HgMg4Se4S [Imm2] by ML-r2SCAN -> electronic permittivity by r2SCAN 4.97
Sr7Cr4O16(VO4)2 [P1] by ML-r2SCAN+U -> electronic permittivity 3.33
PbTiI6 [P-1] by ML-HSE06 -> electronic permittivity 6.56
CuInHfSe4 [Imma] by ML-HSE06 -> electronic permittivity 9.5
AuIn2Al2Sb2PTe2 [I-4m2] by ML-r2SCAN -> electronic permittivity by r2SCAN 13.1
Ca4Ti3Nb2O15 [R-3m] by ML-r2SCAN -> electronic permittivity by r2SCAN 5.53
Ca4MgTe5 [I4/m] by ML-r2SCAN -> electronic permittivity by r2SCAN 6.25
Pr3WO6(ScO3) [P212121] by ML-r2SCAN -> electronic permittivity 4.49
BaCa3Te8O20 [C2] by ML-r2SCAN -> electronic permittivity 3.86
Ta2Mn3PtRh2O14 [R3] by ML-HSE06, on the structure from r2SCAN -> electronic permittivity in HSE06 7.72
Ba4AlFeO7 [P21/c] by ML-HSE06 -> electronic permittivity 3.60
ABW-type LiZnPO4·H2O by ML-r2SCAN -> electronic permittivity 2.40
CaCoAlO4 [Pnma] by ML-r2SCAN -> electronic permittivity by r2SCAN 4.99
Sr2ZrO4 [I4/mmm] by ML-r2SCAN0 -> electronic permittivity 3.48
Ba2AlIO6 [Fm-3m] by ML-HSE06 -> electronic permittivity 4.36
NaNiPO4 [Pnma] by ML-HSE06, on the structure from r2SCAN+U -> electronic permittivity 2.85